Estimates, from a fitted model

Columns: ML-estimated thermal conductivity [W/(cm K)]; ML-estimated volume per atom [Å³/atom]; ML-estimated incompressibility [GPa]
Sr$_4$InAgSe$_6$ = 0.0065 27.4 46.4
K2ScC2O6F = 0.020 13.53 52
MgSiN$_2$Yb$_{0.005}$Y$_{0.015}$O$_{0.03}$ = 0.17 10.79 180
Y$_2$Zr$_2$O$_7$ = 0.022 13.08 167
TeI6 = 0.0049 43.3 9.4
CsBi(MoO4)2 = 0.011 17.30 35.3
monoclinic NaAg$_3$Se$_2$ (C2/m) = 0.0036 21.9 42.4
NaCdRh = 0.33 19.64 68
BaPdBr$_4$ = 0.0078 32.6 20.3
K$_4$BeCrSb$_2$P$_2$ = 0.015 29.3 22.6
Al$_2$SnO$_5$ = 0.077 10.74 180
YInPb = 0.17 26.4 57
Al$_2$O$_2$(TeO$_3$) = 0.040 12.08 84
CoSbS$_{0.98}$Se$_{0.02}$ = 0.071 16.94 117
Mg$_3$MnSn$_4$AsP$_7$ = 0.018 21.5 60
BeAl$_{1.98}$Cr$_{0.02}$O$_4$ = 0.29 8.17 243